Machine-learning estimates, not calculations

## zinc-blende CdTe, nearest-neighbor pair of a H_i interstitial and a Nb_Cd substitution
surrogate HSE06 results
remark: shallow levels aren't counted
+2/0 ionization level above the VBM: 0.92 eV

## HfZrO4 (Pc), nearest-neighbor pair of Sc in place of one Hf atom and B at a Zr site, an ordered alloy
ML-estimated HSE06 results
association energy for B_Zr(0) + Sc_Hf(0) → B_Zr–Sc_Hf(0): 1.12 eV

## HfSiO4 (I41/amd), Sr migration by the interstitial mechanism, zircon-type, charge +2
surrogate r2SCAN results
migration barrier: 0.45 eV

## α-Al2O3, W_Al-Cu_i pair
estimated HSE06 results
neutral-state association energy: 2.65 eV

## 4H-SiC, Co(C) diffusing via V(C) in the 0 charge state
ML-predicted HSE06 results
activation energy for migration: 4.57 eV

## ferroelectric orthorhombic HfO2, V_Hf vacancy next to a V_Hf vacancy
surrogate HSE06 results
remark: shallow levels aren't counted
location of ε(0/-1) above the valence band edge: 1.62 eV

## C (Fd-3m), Cu on the C site paired with a C vacancy carrying total charge -1, diamond-cubic
estimated r2SCAN results
migration energy: 8.27 eV

## GaN (P63mc), migration of interstitial Mn, wurtzite, charge +4
estimated r2SCAN results
migration barrier: 1.74 eV

## wurtzite ZnO (P63mc), single Mo atom replacing Zn immediately neighbouring the H_i defect
estimated HSE06 results
Fermi-level-dependent binding energy at mid-gap: -1 eV

## beta-Si3N4 (P63/m), complex of Cd in place of one Si atom and substitutional K on the Si sublattice
estimated HSE06 results
remark: shallow levels aren't counted
-3/-4 charge-state transition energy above the VBM: 3.22 eV

## rock-salt MgO, 1NN complex of the Mg vacancy with the Mg monovacancy
surrogate HSE06 results
complex binding energy, v_Mg(-2) + v_Mg(-1) → v_Mg–v_Mg(-3): -0.13 eV

## β-Ga2O3 (C2/m), Be interstitial paired with substitutional W on the Ga site at nearest-neighbour distance
ML-HSE06 results
remark: shallow levels aren't counted
transition level above valence band (+5/+4): 1.34 eV

## sinoite (disilicon dinitride oxide), K at an interstitial site adjacent to vanadium at an interstitial site
ML-HSE results
binding energy (positive if they attract) (Fermi level at the conduction band's bottom): 0.11 eV

## rutile SnO2 (P42/mnm), interstitial Co and substitutional Nb on the Sn site on neighbouring sites
surrogate HSE06 results
binding energy of the +3 complex: -0.7 eV

## zinc-blende GaAs, Zn occupying one Ga site adjacent to interstitial F
ML-HSE06 results
binding energy for Zn_Ga(-1) + F_i(-1) → Zn_Ga–F_i(-2): -0.35 eV

## SiGe, ordered as zinc blende (the real alloy is random), Pt on Ge's site next to Sb on Si's site
ML-HSE06 results
remark: shallow levels aren't counted
transition level above valence band (0/-1): 0.65 eV